Formula; Space group; Theory; Result
La3YV4O16; Cc; ML-DFT (r2SCAN); average linear thermal expansivity at room temperature 6.1 10⁻⁶/K
AcCuAs2; Cmmm; ML-r2SCAN+rVV10, quasi-harmonic to first order; mean linear thermal expansion coefficient at room temperature from r2SCAN 14.2 10⁻⁶/K